Machine-learning estimates, not calculations

## Fm-3m Pt(110) on I4/mmm Pt2Si(112)
estimated r2SCAN+rVV10 results
interface separation energy: 4.17 J/m^2

## orthorhombic GeSe(100) on a rhombohedral RbYS₂(101̄4) substrate
estimated r2SCAN+rVV10 results
interface separation energy: 0.36 J/m^2

## trigonal TiTe₂(0001) on a tetragonal CuAl₂(110) substrate
estimated r2SCAN+rVV10 results
interface separation energy: 0.68 J/m^2

## hexagonal ZrTe(101̄1) on a tetragonal TiSb₂(110) substrate
estimated r2SCAN+rVV10 results
interface separation energy: 1.91 J/m^2

## rhombohedral NdAlO₃(112̄0) on a rhombohedral BiAlO₃(112̄0) substrate
estimated r2SCAN+rVV10 results
interface separation energy: 3.22 J/m^2

## cubic NbN(100) on a hexagonal TiSe(101̄0) substrate
estimated r2SCAN+rVV10 results
interface separation energy: 0.96 J/m^2

## Pmmn Cu3Sn(001) on P6/mmm MgB2(0001)
estimated r2SCAN+rVV10 results
interface separation energy: 2.54 J/m^2

## rhombohedral Ni₃C(112̄3) on a TiSi₂(010) (Cmcm) substrate
estimated r2SCAN+rVV10 results
interface separation energy: 4.63 J/m^2